crystal, space group, method, remark, predicted V(∂Eg^dir/∂V) [eV]
Tm(SiO3)F, P21/m, ML-r2SCAN meta-GGA, 4f levels left out, -5.23
AgMn2O6, C2/m, ML-r2SCAN meta-GGA, -, 0.49
K4CeY3S8, R-3m, ML-r²SCAN+rVV10, -, 2.69
AgMnO2 (silver manganese oxide), Cmcm, ML-r²SCAN+U, -, 1.49
Cu2(OH)3Br, C2/m, ML-r2SCAN meta-GGA, -, -0.02
Cs2TlCdF6, R-3m, ML-r²SCAN+U, -, 1.32
ZrRuO4 (zirconium ruthenium oxide), I41/amd, ML-r²SCAN+U, -, 0.27
Pt2VS6 (platinum vanadium sulfide), P-1, ML-r²SCAN+rVV10, -, 1.14
LaYMn12Cl2O14, P-1, ML-r²SCAN+rVV10, -, -1.01
CaSnSeO6, P321, ML-r2SCAN meta-GGA, -, -5.01
BaSrBeSb2 (barium strontium beryllium antimonide), Cmc21, ML-r²SCAN+rVV10, -, 2.00
TlN2SO2F5, P1, ML-r²SCAN+rVV10, -, 0.94
SrGeSi3O9, P-6c2, ML-r2SCAN meta-GGA, -, -7.65
TeBr2, R-3m, ML-r²SCAN+rVV10, -, 1.23
AsP2O6F, C2/c, ML-r2SCAN meta-GGA, -, -0.49
Na2ZnSiO4, P21/c, ML-r2SCAN meta-GGA, -, -4.10
Ba2ScCrO6 (barium scandium chromium oxide), C2/m, ML-r²SCAN+U, -, 0.25
BaNb4Ni3O14 (barium niobium nickel oxide), P21, ML-r²SCAN+U, -, 1.84
Ba2La2Si4O13, C2/c, ML-r2SCAN meta-GGA, -, -4.89
Sr6Ti3Ni5O20, P1, ML-r²SCAN+U, -, 0.10
Sc9Al3Tl2In6Te30, P21, ML-r²SCAN+rVV10, -, 1.00
GeV2S4F2, Pnma, ML-r²SCAN+U, -, 0.73
CaCd3Sn3O10 (calcium cadmium tin oxide), P1, ML-r2SCAN meta-GGA, -, -6.94
MoFe5(PO4)6, R3, ML-r²SCAN+U, -, 0.12
RaSe3 (radium selenide), Aea2, ML-r²SCAN+rVV10, -, 1.08
Sr6O5S, C2/m, ML-r²SCAN+rVV10, -, 0.78
CsRb3Bi8O12F4, C2/c, ML-r²SCAN+rVV10, -, 1.67
N10H4F2, P21/c, ML-r²SCAN+rVV10, -, 0.68
orthorhombic perovskite KHgF3, -, ML-r²SCAN+rVV10, -, 0.53
MgVAsO6, P-31c, ML-r2SCAN meta-GGA, -, -0.04
LiTlTcF6 (lithium thallium technetium fluoride), P-31c, ML-r2SCAN meta-GGA, -, 1.54